crystal  method  remark  unrelaxed work of separation [J/m²]
crystalline PtSi on amorphous HfO2  ML-r²SCAN  a learned potential made the glass  2.02
a-SiO₂ with a SrZn metal gate  ML-r²SCAN  a learned potential made the glass  2.35
crystalline TaTiC2 on amorphous ZrO2  ML-r²SCAN  a learned potential made the glass  1.85
NiPd on amorphous HfO2 with 4.5 O/nm² between them  ML-r²SCAN  a learned potential made the glass  2.32
a-SiO₂ with a crystalline Ta₃AlC₄ metal gate  ML-r²SCAN  a learned potential made the glass  0.95
a-HfO₂ with a TiRe metal gate  ML-r²SCAN  a learned potential made the glass  3.68
NbTi on amorphous HfO2 with 4.5 O/nm² between them  ML-r²SCAN  a learned potential made the glass  3.53
PtCr on amorphous Al2O3  ML-r²SCAN  a learned potential made the glass  1.94